Estimates for ideal, clean interfaces

hexagonal MoN(10-10)/cubic SrZrO3(100)
functional: ML-r²SCAN+rVV10
remark: this method failed a lab check: work of separation
interface separation energy: 2.2 J m⁻²